# Learned estimates of DFT results for materials that may not exist

At the ML-HSE06 level, Li8PdO6 [R-3, #148] shows a birefringence Δn of 0.05.
At the ML-r²SCAN level, Vac_Ti (q = 0) in TiPt2Ir2 [I4/mmm, #139] (Ti-rich chemical potentials) shows an unrelaxed defect formation energy of 4.6 eV.
At the ML-r2SCAN+rVV10 level, I41/a SrZnF4(001) on P-4m2 Si3Sn(110) [diamond structure (100)], fit 2 shows a minimum distance across the interface d_min of 1.7 Å.
At the ML-r²SCAN level, La12Ir4PdRh [Pm, #6] shows a spin polarisation of the current of 1 %.
According to ML-r2SCAN+rVV10, amorphous P24.1Li15.4O46N14.5 (remark: a learned potential made the glass) has an average cation coordination number of 4.1.
At the ML-r²SCAN level, Fr2LiZn3Cl12 [R3, #146] shows a root-mean-square Fermi velocity of 1.0 ×10⁵ m/s.
At the ML-r²SCAN level, Sc3Pd2IrSn3 [P-62m, #189] shows a Ranganathan–Ostoja-Starzewski anisotropy index of 0.6.
At the ML-r²SCAN level, Mn18AlCu3 [C2/m, #12] shows a modulus of the electron spin polarization P(EF) of 1 %.
According to ML-r²SCAN, Li2Au2NpS4 [C2/m, #12] has a ρ of 6.7 g/cc.
At the ML-r²SCAN level, K4YbEuHf8O24 [I-4, #82] shows a cohesive energy per atom with spin-orbit coupling (SOC) of 6.5 eV atom⁻¹.
At the ML-r²SCAN level, AgPt [P4/mmm, #123] shows an average interband contribution to Im(ε) in the 800–2500 nm range of 23.
According to ML-r²SCAN, LaPRu [Cmcm, #63] has an elastic stiffness C44 of 40 GPa.
According to ML-r²SCAN, Ti9Mn2Ru18B8 [P4/mbm, #127] has a cohesive energy per atom with spin-orbit coupling (SOC) of 6.3 eV atom⁻¹.
According to ML-r²SCAN, FeRu7Rh2 [P-1, #2] has a μ_0M_s of 0.01 T.
According to ML-r2SCAN+rVV10, Ca4BiAs2Se [P2/m] has an interband ε2 at 1.5 eV of 3.7.
At the ML-r2SCAN+U+rVV10 level, CaMnFe3I4Br6 [C2, #5] shows a density of states effective mass of holes of 6 m0.
At the ML-r²SCAN level, Mn8Zn3GaPt4 [F-43m, #216] shows a P-wave velocity VP of 4.3 km/s.
At the ML-r²SCAN level, Y4RhIn [F-43m] shows a bulk resistivity × electron mean free path of 66 ×10⁻¹⁶ Ω m².
At the ML-r²SCAN level, TaV2Fe3 [P4/mmm, #123] shows an unscreened intraband plasma energy of 4.5 eV.
At the ML-r²SCAN level, Sc3Pd4Ga2 [C2/m, #12] shows a Pugh's ratio B/G of 3.5.
According to ML-r²SCAN, Ba2MgPd4Ge3 [P-4m2] has an elastic stiffness C13 of 69 GPa.
At the ML-r2SCAN shifted to the HSE06 gap level, AgPb2PSe6 [P21, #4] shows a photovoltaic efficiency limit of a 0.5 μm film from direct optical transitions of 21 %.
According to ML-r2SCANh, Ca7ZnSi4N6F14 [Cm, #8] has an atomic volume of 12 Å³ per atom.
According to ML-r²SCAN, Ba5Al2Ge7 [C2/m] has a DOS at EF of 0.30 per eV per atom.